These calculated values have been blurred a little, so none is exact

approximate HSE06 predicts that In on Hf's site next to Sn on Hf's site in monoclinic HfO2 [P21/c] has a charge-state transition level (-1/0) under the CBM of 5.29 eV.